Surrogate-model predictions

P63/mmc Hf2S(0001) on P21/c Pd7Se2(001); ML-predicted r2SCAN+rVV10; work of separation (WoS) 4.3 J m⁻²
P42/mnm V8N(100) on Fm-3m ScB12(110); ML-predicted r2SCAN+rVV10; work of separation (WoS) 6.15 J m⁻²
Be (10-11)/KCuO2 (010); ML-predicted r2SCAN+rVV10 (remark: this method failed a lab check: work of separation); work of separation (WoS) 0.33 J m⁻²
Nb (100)/FePd (101); ML-predicted r2SCAN+rVV10; work of separation (WoS) 3.74 J m⁻²
Ru (0001)/ScRh3 (100); ML-predicted r2SCAN+rVV10; work of separation (WoS) 4.87 J m⁻²
Ta4N5 (001)/Ag2BaGeS4 (001); ML-predicted r2SCAN+rVV10 (remark: this method failed a lab check: work of separation); work of separation (WoS) 1.19 J m⁻²
NbAs (101)/CsAu (110); ML-predicted r2SCAN+rVV10 (remark: this method failed a lab check: work of separation); work of separation (WoS) 1.07 J m⁻²
Hf5Te4 (100)/TmTl (110); ML-predicted r2SCAN+rVV10; work of separation (WoS) 1.25 J m⁻²
CdZnTe2 (100) [zincblende (110)]/InAs (100); ML-predicted r2SCAN+rVV10; work of separation (WoS) 0.72 J m⁻²
Ce (111)/ruthenium diboride-structured RuB2 (110) stack; ML-predicted r2SCAN+rVV10 (remark: this method has passed no lab check, and failed one on pairs that react); interfacial cleavage energy 3.76 J m⁻²
NaCl (110)/CaZrO3 (001); ML-predicted r2SCAN+rVV10; work of separation (WoS) 1 J m⁻²
TiAlN2 (001) [rock salt (100)]/LaRh (010); ML-predicted r2SCAN+rVV10; work of separation (WoS) 2.11 J m⁻²